Predictions of a model fitted to DFT for real and hypothetical materials (not first-principles results)

ML-r2SCAN+rVV10 predicts that Al$_{2}$O$_{3}$-Y$_{2}$O$_{3}$-SiO$_{2}$ glass (molar ratio 58.6:21.6:19.8) (remark: a learned potential made the glass) has a Young's modulus of 125 GPa.
ML-r2SCAN+U predicts that Ta$_{8}$Pt$_{3}$O$_{24}$ (Pmm2) has a shear modulus of 81 GPa.
ML-DFT-r2SCAN gives the YIn/CdSe (000$\bar{1}$) interface an interface energy of -1.69 J/m².
ML-r2SCAN+rVV10 predicts that Pmmn RuB2(100) on Fm-3m Cu(110), fit 4 (remark: this method failed a lab check) has a work of separation of 3.29 J/m².
ML-DFT-r2SCAN gives a (01$\bar{1}$) slab of K$_3$Na$_6$ScMo$_6$O$_{24}$ (P$\bar{1}$) (from the bulk band edges) an ionization energy of 6.90 eV.
ML-r2SCAN+rVV10 gives La$_{36}$As$_{33}$Ag$_{20}$Te$_{11}$ glass (remark: a learned potential made the glass) a Young's modulus of 50.7 GPa.
ML-r2SCAN+rVV10 with HSE06 band edges predicts that Pd (100)/ML ZrS$_{3}$ (remark: this method failed a lab check) has an electron barrier of 0.46 eV.
ML-RPBE predicts that a (100)-oriented InZr$_{3}$Si$_{3}$Ge$_{2}$ surface (P2) has an adsorption energy of C by RPBE of 2.54 eV.